Calculated results with some random noise added

* monoclinic HfO2, Lu substitutional on Hf neighboring a Mg substitutional on Hf: approximate HSE06 binding energy (positive if they attract) (Fermi level at the conduction band's bottom) -0.57 eV